Approximate values: calculated results with some random noise added.

Approximate r2SCAN+rVV10 with HSE06 band edges predicts the hole barrier from the lower sheet into the upper for PtSe2 on Mo0.25W0.75S2 (remark: this method failed a lab check: barrier for holes) to be 0.15 eV.
In this work, the segregation energy per defect for the Cu Σ11(113) GB with C segregated to interstitial site 1 in a 2× supercell at the approximate r2SCAN (Ansatz, relaxing) level is -0.58 eV.
The predicted partition energy (inside Al0.25Ga0.75N less inside GaN) for Al- or Ga-site Be at the Al0.25Ga0.75N-on-GaN(0001) interface (2.85×10¹⁴ atoms/cm²), using approximate DFT-HSE06, is about -0.04 eV.
The short answer is that the approximate DFT-HSE06 metastable transition level above valence band (+1/0) for Si on Al's site in θ-Al2O3 (C2/m) is 6.27 eV.
If you need the lowest energy found relative to the nearest pair (charge 0, 4.61 Å apart) for a Ga-on-Zn antisite defect neighboring Li at the Zn position in InGaZnO4 (IGZO) (P2/m, monoclinic, alloy in an ordered configuration), approximate DFT-r2SCAN gives 0.20 eV.
For reference, the approximate DFT-r2SCAN transition level above valence band (0/-1) for Mg at the Ga position neighboring an As vacancy defect in ZB gallium(III) arsenide is about 0.7 eV.
The approximate r2SCAN (VASP, relaxed) result for the shift of the electron barrier of B for Si in plane 1 (site 1, with 1 Ti and 4 Si as neighbours) at a contact of amorphous Ti0.50Si0.50 on Si, sample 23 is about 0.14 eV.
For the electron barrier from the lower sheet into the upper for the 2D heterostructure PtS2/ZrNBr, the approximate r2SCAN+rVV10 with HSE06 band edges value is -0.09 eV.
Here the electron barrier from the lower sheet into the upper for the 2D heterostructure PtSeS/BiOBr is given by approximate r2SCAN+rVV10 with HSE06 band edges as 0.38 eV.
Based on approximate DFT-HSE06, the segregation energy (from the interior of GaAs) for P replacing As at the interface between AlAs and the GaAs(001) substrate (1.56×10¹⁴ atoms/cm²) is estimated at about -0.12 eV.
Based on approximate DFT-HSE06, the binding energy (positive if they attract) (B_Si(-1) + S_Si(+1) → B_Si–S_Si(0)) for B on Si's site next to S on Si's site in diamond cubic Si (Fd-3m) is estimated at 0.18 eV.
Evaluating the energy relative to the main interface site (in place of P, in the interior of In0.5Ga0.5P) for As replacing P at the interface between In0.5Al0.5P and the In0.5Ga0.5P(001) substrate (1.55×10¹⁴ atoms/cm²) with approximate DFT-HSE06 gives about 0.0 eV.
Based on approximate DFT-HSE06, the metastable transition level below conduction band (+1/0) for Nb on Zr's site next to Sr on Zr's site in monoclinic ZrO2 (P21/c) (remark: the host may rearrange around Nb_Zr–Sr_Zr(+1)) is estimated at about 3.8 eV.
